Calculated results with some random noise added

β-Ga2O3, iron on the gallium site paired with lithium in place of one gallium atom | approximate HSE06 | binding energy (attraction positive) for Fe_Ga(0) + Li_Ga(-2) → Fe_Ga–Li_Ga(-2): 0.1 eV
monoclinic ZrO2, nearest-neighbour configuration of one N atom in place of a host O atom and Sc on the Zr sublattice | approximate HSE06 | transition level above valence band (+2/+1): 1.55 eV
Cu2O in Pn-3m, Zn on Cu's site next to a vacancy of O | approximate HSE06 | energy lowering upon pairing, Zn_Cu(-1) + v_O(0) → Zn_Cu–v_O(-1): 0.07 eV
rutile SnO2, Nb on the Sn site next to Sb replacing a Sn atom | approximate HSE06 | neutral-state association energy: -0.5 eV
wurtzite GaN, vacancy left by a missing Ga atom and In occupying one Ga site side by side | approximate HSE06 (remark: In_Ga–v_Ga can rearrange into a lower defect) | binding energy (attraction positive) for In_Ga(0) + v_Ga(-2) → In_Ga–v_Ga(-2): 0.09 eV
zinc-blende GaAs in F-43m, 1NN complex of Si substituting for Ga with Si on the Ga sublattice | approximate HSE06 | defect-pair binding energy for Si_Ga(+1) + Si_Ga(+1) → Si_Ga–Si_Ga(+2): -0.06 eV
α-CaF2, O on F's site next to Y on Ca's site | approximate HSE06 | binding energy in the neutral charge state: 5.89 eV
wurtzite BeO, Pd interstitial with charge 0 | approximate r2SCAN | hopping barrier for long-range diffusion (within the (0 0 1) plane): 0.65 eV
monoclinic HfO2 in P21/c, interstitial H and S at a site normally held by O side by side | approximate HSE06 (remark: a level of S_O–H_i may be missing) | binding energy when E_F lies at the conduction band's bottom: 0.29 eV
3C-SiC, S_Si–V_Si pair with charge 0, unpaired electrons: 2 | approximate r2SCAN | migration enthalpy (in all three dimensions): 4.33 eV
bixbyite Sc2O3, Zr_Sc-H_i pair | approximate HSE06 | energy lowering upon pairing, Zr_Sc(+1) + H_i(+1) → Zr_Sc–H_i(+2): -0.26 eV
c-BN, C_N substitutional defect and a single Be atom replacing B side by side | approximate HSE06 | equilibrium binding energy at mid-gap: -1.61 eV
α-quartz SiO2 in P3221, single C atom replacing Si adjacent to a single Li interstitial | approximate HSE06 (remark: C_Si–Li_i can rearrange into a lower defect) | ε(0/-1) referenced to the valence band edge: 5.96 eV
zinc-blende CdTe, 1NN complex of the Te vacancy with a single Cl atom replacing Te | approximate HSE06 | pair binding energy (Cl_Te(+1) + v_Te(+2) → Cl_Te–v_Te(+3)): -0.38 eV
TiO2 in P42/mnm, Sn migration by the interstitial mechanism, rutile, charge +4 | approximate r2SCAN | migration enthalpy (along [1 0 0]): 1.64 eV
B4 ZnO, V_O vacancy next to a H_i interstitial | approximate HSE06 (remark: the atom fills the vacancy) | binding energy of the pair in charge state +1: 0.59 eV
SiGe, ordered as zinc blende (the real alloy is random), 1NN complex of the H_i defect with a single B atom replacing Ge | approximate HSE06 | binding energy with the Fermi level at the valence band's top: 0.64 eV
ZrSiO4, Br atom at an interstitial site in the -1 charge state, zircon-type | approximate r2SCAN (remark: In r2SCAN a form with the displaced host atom further from the guest, or the host further rearranged, lies up to 1.1 eV below the lowest compact form) | migration barrier (along [0 0 1]): 0.02 eV
alpha-Al2O3, H_i interstitial beside titanium in place of one aluminum atom | approximate HSE06 | binding energy (attraction positive) for Ti_Al(0) + H_i(+1) → Ti_Al–H_i(+1): 0.58 eV
InGaZnO4 in P2/m, N on O's site next to a vacancy of O, an ordered alloy | approximate HSE06 | location of ε(+2/+1) above the valence band edge: 1.36 eV
α-quartz GeO2 in P3121, aluminum in place of one germanium atom paired with aluminum substituting for germanium | approximate HSE06 | binding energy (positive if they attract) (Al_Ge(-1) + Al_Ge(0) → Al_Ge–Al_Ge(-1)): 0.44 eV
BAs in F-43m, vanadium migration by the interstitial mechanism, zinc-blende, charge +1, unpaired electrons: 2 | approximate hybrid DFT (HSE06) | 3D migration barrier: 2.67 eV
zinc-blende GaP, O in interstitial configuration in the 0 charge state | approximate HSE06 | diffusion barrier (in all three dimensions): 2.46 eV
Hf0.5Zr0.5O2 in hafnia's polar orthorhombic form, with Hf and Zr in alternate (001) planes, Ta on Hf's site next to interstitial H | approximate HSE06 | pair binding energy for a Fermi level at mid-gap: -0.16 eV
LiTaO3, La in interstitial configuration with charge +3, rhombohedral | approximate r2SCAN | long-range migration barrier (within the (0 0 1) plane): 5.22 eV
hexagonal La2O3, nearest-neighbor pair of substitutional yttrium on the lanthanum sublattice and substitutional fluorine on the oxygen sublattice | approximate HSE06 | fixed-charge binding energy for F_O(-1) + Y_La(0) → F_O–Y_La(-1): -0.36 eV
AlAs, Hf_int [+1], zinc-blende, unpaired electrons: 3 | approximate r2SCAN (remark: If the spin changes on the way, to 1 unpaired electrons, the barrier in r2SCAN could be as low as 1.39 eV) | energy barrier for diffusion (excluding formation) (in all three dimensions): 1.97 eV
diamond cubic Si in Fd-3m, single Fe interstitial with the B-on-Si substitution as its nearest neighbour | approximate HSE06 | binding energy associated with B_Si(-1) + Fe_i(+1) → B_Si–Fe_i(0): 0.88 eV
β-Si3N4 in P63/m, H atom at an interstitial site beside Ti on the Si site | approximate HSE06 (remark: some electrons of Ti_Si–H_i(-3) may be the host's own) | pair binding energy for a Fermi level at the conduction band's bottom: -0.7 eV
wurtzite AlN, vacant nitrogen site | approximate HSE06 | transition level above valence band (+2/+1): 0.62 eV
bixbyite In2O3, C occupying one O site with one Zr atom in place of a host In atom as its nearest neighbour | approximate HSE06 (remark: C_O–Zr_In(+2) has rearranged away from the named sites) | +2/0 charge-state transition energy above the VBM: 2.72 eV
diamond-cubic Ge, nearest-neighbor pair of Sb replacing a Ge atom and a C atom occupying a Ge site | approximate HSE06 | equilibrium binding energy at mid-gap: 0.25 eV